* AgCrTiSe$_{4}$ [Ima2, orthorhombic]: ML-r2SCAN meta-GGA hole effective mass along [001] 0.60 mₑ
* ZnAu$_{2}$F$_{8}$ [P2$_{1}$/c, monoclinic], oxygen-on-fluorine substitution (O$_{\mathrm{F}}$): ML-r2SCAN with HSE06 band edges (remark: further charges may be stable) donor ionization energy (+1/0) 3.33 eV
* Co$_{4}$InS$_{8}$ [F-43m, cubic]: ML-r2SCAN meta-GGA ρ$_{calc}$ 4.43 g cm⁻³
* K$_{2}$CeYTe$_{4}$ [P2/m, monoclinic]: ML-r2SCAN+rVV10 shifted to the HSE06 gap Abbe number 13.3
* Y$_{4}$Sb$_{2}$Pd$_{4}$Pt$_{3}$Au$_{9}$ [Amm2, orthorhombic]: ML-r2SCAN meta-GGA real part of the dielectric function at 633 nm -2.7
* CsRbPb2As2 [P3m1]: ML-r2SCAN+rVV10 shifted to the HSE06 gap refractive index along the c axis at 589 nm 3.03
* Rh$_{3}$Pt$_{3}$Sn$_{2}$ [I4/m, tetragonal]: ML-r2SCAN meta-GGA root mean square (RMS) electron velocity on the Fermi surface 2.90 ×10⁵ m/s
* Mg$_{8}$Sc$_{5}$Te$_{5}$P$_{2}$ [C2/m, monoclinic]: ML-r2SCAN+rVV10 ε$_{2}$ at 5 eV excluding the intraband (Drude) term 8.20
* LaZrAs [I4/mmm]: ML-r2SCAN meta-GGA ε$_{2}$ at 2 eV excluding the intraband (Drude) term 14.2
* Sr$_{4}$AsS$_{2}$Cl [I4/mmm, tetragonal]: ML-r2SCAN + spin-orbit coupling r2SCAN gap with SOC 1.48 eV
* zinc indate (ZnIn$_{2}$O$_{4}$) [Pnma, orthorhombic]: ML-r2SCAN, of the electrons alone, at long wavelengths optical birefringence 0.039
* TbPd5Ga2 [I4/mmm]: ML-r2SCAN meta-GGA ε$_{2}$ at 0.75 eV excluding the intraband (Drude) term 31.4
* Ba$_{2}$Sr$_{6}$Pt [Fm-3m, cubic]: ML-r2SCAN meta-GGA spectral reflectance R(λ) at 633 nm 60.7 %
* Co₉H₆DyN₃O₇ [P1̄]: ML-r2SCAN+rVV10 splitting of the top two valence bands 0.065 eV
* La$_{2}$Ga$_{4}$SnP$_{3}$ [R-3m, rhombohedral]: ML-r2SCAN meta-GGA ε$_{2}$ at 0.75 eV excluding the intraband (Drude) term 19.3
* Ca8TaGa3Rh6 [C2/m]: ML-r2SCAN meta-GGA elastic tensor component C$_{13}$ 39 GPa
* CuZn(110) deposited on Al$_{2}$O$_{3}$(01−12) (corundum structure): ML-r2SCAN+rVV10 equilibrium interfacial distance d$_{0}$ 2.15 Å
* Ga(010) deposited on LaScO$_{3}$(100) (orthorhombic perovskite structure): ML-r2SCAN+rVV10 (remark: this method failed a lab check) contact angle (CA) 98 °
* B6Sb [R-3m]: ML-r2SCAN meta-GGA elastic tensor component C$_{33}$ 363 GPa
* TlErTe$_{2}$ [R-3m, rhombohedral]: ML-r2SCAN meta-GGA zero-point energy 15.0 meV atom⁻¹
* Al$_{0.75}$Ga$_{0.25}$As$_{0.375}$Sb$_{0.625}$/Hg$_{0.125}$Zn$_{0.875}$S$_{0.375}$Te$_{0.625}$ heterojunction, coherently strained to (001)-oriented In$_{0.625}$Al$_{0.375}$As: ML-HSE06 + spin-orbit coupling predicted E$_{g}$(Hg$_{0.125}$Zn$_{0.875}$S$_{0.375}$Te$_{0.625}$) 1.51 eV
* LaNi$_{5}$As$_{2}$ [Immm, orthorhombic]: ML-r2SCAN meta-GGA lowest Drude plasma frequency 2.55 eV
* MgHgS2 [P1], at 300 K: ML-r2SCAN meta-GGA κ$_{lat}$ 1.06 W m-1 K-1
* Ti$_{13}$CoSbTe$_{4}$O$_{22}$ [P-1, triclinic]: ML-HSE06 hybrid DFT refr. index 2.63